Estimates for ideal, clean interfaces

| Crystal | Method | Remark | Work of separation [J/m^2] |
|---|---|---|---|
| P-3m1 CaMg2Bi2(0001) on P63/mmc Na3P(0001) | ML-r²SCAN+rVV10 | - | 1.2 |
| P63/mcm Y5Si3(0001) on P6/mmm ZrB2(0001) | ML-r²SCAN+rVV10 | - | 3.7 |
| Ta2N(11-2-1) on a HfH2(101) substrate | ML-r²SCAN+rVV10 | - | 3.2 |
| I4/mmm SrGa4(101) on P63/mmc La(0001) | ML-r²SCAN+rVV10 | - | 2.9 |
| MgCu2(110) on a Nb3Al2C(110) substrate | ML-r²SCAN+rVV10 | - | 3.3 |
| Li(110) on a ScTaO4(010) substrate | ML-r²SCAN+rVV10 | this method failed a lab check: work of separation | 1.2 |
| CuPd(110) on anti-CdI2-type Nb2C(01−12) | ML-r²SCAN+rVV10 | this method has passed no lab check, and failed one on pairs that react | 3.8 |
| Pt2B(10-10) on an Au(110) substrate | ML-r²SCAN+rVV10 | - | 2.5 |
| Ca3WO6(10-1) on a PrScO3(001) substrate | ML-r²SCAN+rVV10 | - | 2.7 |
| Cmcm ScSi(001) on P63/mcm Ti5Si3(0001) | ML-r²SCAN+rVV10 | - | 3 |
| Tl(0001) on V2C(111) (ζ-Fe2N structure) | ML-r²SCAN+rVV10 | this method has passed no lab check, and failed one on pairs that react | 1.9 |
| hexagonal C(0001) on a Hf2Si(101) substrate | ML-r²SCAN+rVV10 | - | 1 |